Machine-learning estimates, not calculations

## Cmce BaSiN2(010) on Pcca BiGaO3(001)
ML-estimated r2SCAN+rVV10 results
work of separation: 0.59 J m-2

## P-6m2 MoP(10-10) on F-43m TmNiSb(100)
ML-estimated r2SCAN+rVV10 results
remark: this method failed a lab check: work of separation
work of separation: 2.55 J m-2

## P63/mmc Cr2AlC(10-10) on P42/mnm MnO2(100)
ML-estimated r2SCAN+rVV10 results
remark: this method failed a lab check: work of separation
work of separation: 2.22 J m-2

## Nb2B3(111) on top of Nb2C(100)
ML-estimated r2SCAN+rVV10 results
work of separation: 4.28 J m-2